Machine-learning estimates, not calculations

- Pm-3m ScPd3(111) on P63/mmc Co(10-10): surrogate r²SCAN+rVV10 interfacial work of separation 3.47 J/m²
- VRh3(110)/Ta3N5(110) interface: surrogate r²SCAN+rVV10 (remark: this method failed a lab check: work of separation) interfacial work of separation 2.81 J/m²
- Na(110) on top of YSi(111): surrogate r²SCAN+rVV10 (remark: this method has passed no lab check, and failed one on pairs that react) interfacial work of separation 0.83 J/m²
- HfRu(110)/LiGa(110) interface: surrogate r²SCAN+rVV10 interfacial work of separation 2.88 J/m²
- Fm-3m YH2(111) on Fd-3m Si(111): surrogate r²SCAN+rVV10 (remark: this method failed a lab check: work of separation) interfacial work of separation 2.78 J/m²
- P63/mmc LiNbO2(0001) on Cmce LaOS(110): surrogate r²SCAN+rVV10 interfacial work of separation 1.26 J/m²
- ZnSiN2(120)/MgSiN2(120) interface: surrogate r²SCAN+rVV10 interfacial work of separation 4.88 J/m²
- SiTe2(0001)/Ni(100) interface: surrogate r²SCAN+rVV10 interfacial work of separation 2.35 J/m²